| formula | space group | functional | result |
|---|---|---|---|
| Sr$_{2}$Hf$_{2}$(O$_{2}$)F$_{10}$ | C2/m | ML-r2SCAN | ion-clamped dielectric constant (r²SCAN) 2.34 |
| Mg$_{9}$Al$_{4}$Si$_{3}$B$_{6}$As$_{8}$N$_{12}$ | P$\bar{6}$m2 | ML-r2SCAN | optical dielectric constant 6.10 |